compound	symmetry	case	functional	energy cost of swapping two nearby atoms [eV]
ZrFe2Sn2	I4/mmm	Sn and Fe on each other's sites, charge: 0	ML-r2SCAN	1.47
Cu₇ZrSi₇Se₂Cl₁₄	No. 122	Si–Cu antisite pair, charge: 0	ML-r2SCAN	2.35
Rh₅Mg₂SiN₂	No. 127	Si–Mg antisite pair, charge: 0	ML-r2SCAN	2.32
MgCuAg₂Ba₂F₁₄	No. 15	F–Cu antisite pair, charge: 0	ML-r2SCAN	3.16
GaP	No. 216	Ga–P antisite pair, charge: 0	ML-r²SCAN+rVV10	3.08
GeIrO₃	No. 51	Ir–Ge antisite pair, charge: 0	ML-r2SCAN	1.93
Co7Ge4	P-6m2	Ge and Co on each other's sites, charge: 0	ML-r2SCAN	1.43
C₁₅H₁₁ClO₄	No. 4	Cl–H antisite pair, charge: 0	ML-r2SCAN	1.58
Ga₂PdLa₆	No. 189	Pd–Ga antisite pair, charge: 0	ML-r2SCAN	0.36
stillwellite-type LaSiBO₅	No. 144	B–Si antisite pair, charge: 0	ML-r2SCAN	1.38
AlPd₂La	No. 194	Al–Pd antisite pair, charge: 0	ML-r2SCAN	1.17
Ti7MoSe16	P-6m2	Mo and Ti on each other's sites, charge: 0	ML-r²SCAN+rVV10	0.20